Properties predicted by machine learning for known or invented materials:

When Zn migration by the vacancy mechanism in Zn3CaTe4 [I-42m] (charge: 2, path: the easiest) is calculated with ML-HSE06 on a learned potential's paths, the migration barrier is 0.77 eV. We ran ML-r2SCAN on a learned potential's paths on migration of the Si vacancy in AcSi [Pnma, #62] (path: the easiest) and found that its migration barrier is 1.27 eV. We ran ML-r2SCAN with HSE06 band edges on antisite vanadium on the Mg sublattice in GaMgVO4 [Cmcm, #63] (remark: further charges may be stable) and found that its (+1/0) defect level above the top of the valence band is 2.24 eV. We ran ML-r2SCAN with HSE06 band edges on the c-BN(001)–CaAu5 interface (remark: this method failed a lab check) and found that its n-type SBH is 3.63 eV. We ran ML-r2SCAN on Nb3Ir/a-SiO2 (remark: a learned potential made the glass; this method failed a lab check) and found that its Φ_m,eff is 3.98 eV. When LaP2O6 [C2/m, #12] is calculated with ML-r2SCAN+U, the ΔE_f is -2.86 eV atom⁻¹. When lithium beryllium silicate (Li2BeSiO4) [C222_1, #20] is calculated with ML-r2SCAN, the direction-averaged phonon thermal conductivity of the isotopically pure crystal at 300 K from the Boltzmann transport equation with r2SCAN is 16.3 W m-1 K-1. When amorphous Zr72Si15Lu11Al2 oxynitride with 32% N is calculated with ML-r2SCAN+rVV10 (remark: a learned potential made the glass), the E is 139 GPa. We ran ML-r2SCAN+rVV10 on a dilute Ga impurity in phosphorus (P) [R-3m, #166] and found that its solution energy referenced to the solute's elemental chemical potential is 0.42 eV. When a neutral Pd vacancy in MoPd2Si3 [Pmc21] (Pd-rich) is calculated with ML-r2SCAN, the E_f is 2.16 eV. We ran ML-r2SCAN on Cd2MgTe3 [Cmc21] and found that its r2SCAN-calculated ε_inf is 6.34. When Na2CeUMoSe9 [P1, #1] is calculated with ML-r2SCAN+rVV10, the ΔE_f is -1.13 eV atom⁻¹.